Estimated by a model fitted to DFT

Calculations on Cu incorporated on the Hf sublattice neighboring Ca incorporated on the Hf sublattice (Cu_Hf–Ca_Hf) in m-HfO₂ with ML-HSE06 yield an E_bind ((Ca_Hf–Cu_Hf)′′′′′ from Ca_Hf′′ + Cu_Hf′′′, positive = bound) of -0.95 eV.